# Machine-learning estimates for known or invented materials

ML-r2SCAN predicts that La3Al6Cu2AgAu3 (I-4m2) has an estimated band gap of 0.00 eV.
ML-r²SCAN+rVV10 gives CrGe3S8F48 (C2/m, monoclinic) an estimated band gap of 1.12 eV.